Estimates for ideal, clean interfaces

Q: What does ML-r2SCAN+rVV10 give for Pm-3m NbRh3(100) on I-4 ZnAl2Se4(100) (remark: this method failed a lab check: work of separation)?
A: The work of separation W_sep is 2.24 J m-2.